{"formula": "CPbZr3", "sg": "Pnma", "xc": "ML-r2SCAN", "resistivity at 300 K [μΩ cm]": 58}
{"formula": "Al3MnTa2", "sg": "P6_3/mmc", "xc": "ML-PBEsol", "resistivity at 300 K [μΩ cm]": 64}
{"formula": "AsBiIr2", "sg": "R-3m", "xc": "ML-r2SCAN", "resistivity at 300 K [μΩ cm]": 28.7}
{"formula": "La2NaSb4", "sg": "P-4m2", "xc": "ML-r2SCAN", "resistivity at 300 K [μΩ cm]": 39.8}